Surrogate-model predictions

Calculations on Ba(110) on IrO2(110) with surrogate r2SCAN+rVV10 (remark: this method has passed no lab check, and failed one on pairs that react) yield a work of separation of 3.5 J/m².
With surrogate r2SCAN+rVV10, we obtain for Pnnm NiSb2(101) on R-3m Ti8C5(01-15) a work of separation of 2.2 J/m².
Calculations on Re(0001) on Ti-terminated Ti5Si3(0001) with surrogate r2SCAN+rVV10 (remark: this method has passed no lab check, and failed one on pairs that react) yield a work of separation of 4.1 J/m².
With surrogate r2SCAN+rVV10, we obtain for Au(100) (Fm-3m) covered by IrO2(100) (P42/mnm) a work of separation of 1.4 J/m².
With surrogate r2SCAN+rVV10, we obtain for Ama2 Sr2SnS4(010) on Pn-3m Cu2O(110) a work of separation of 1.4 J/m².
Calculations on 4H SiC(0001)B covered by Mg(10-10) (P63/mmc) with surrogate r2SCAN+rVV10 (remark: this method failed a lab check: work of separation) yield a work of separation of 2.9 J/m².
With surrogate r2SCAN+rVV10, we obtain for Mg(10-11) (P63/mmc) covered by Ta2AlC(0001) (P63/mmc) a work of separation of 3.1 J/m².
Calculations on Pnnm CaBr2(100) on Pnma SrZnO2(101) with surrogate r2SCAN+rVV10 yield a work of separation of 0.3 J/m².